Estimates, from a fitted model

Table. ML-estimated characteristic Debye temperature [K].
Al<sub>2</sub>Pd<sub>0.04</sub>Ru<sub>0.96</sub>: 530
Dy1 Ge3 Mo1: 300
Hf1 Sn4 Ta2: 240
Cr<sub>0.9</sub>Fe<sub>0.1</sub>: 570
Au0.53Pd0.47Te2: 180
YGa5Ni: 360
Pb<sub>0.97</sub>Se<sub>0.9</sub>Sn<sub>0.03</sub>Te<sub>0.1</sub>: 170
Cu2 La1 Rh2: 240
MnAl12: 500
Bi<sub>0.8</sub>B<sub>0.2</sub>Br<sub>3</sub>: 110
Mo<sub>5</sub>Si<sub>0.91</sub>P<sub>2.09</sub>: 460
Fe<sub>2.64</sub>Ge<sub>0.9</sub>Te<sub>2</sub>Se<sub>0.1</sub>: 220
Tm<sub>1.6</sub>Gd<sub>0.4</sub>O<sub>3</sub>: 390
Nb<sub>0.88</sub>Ti<sub>0.12</sub>S<sub>2</sub>: 320
Ga3Pd20Se6: 240
CdSe0.9O0.1: 180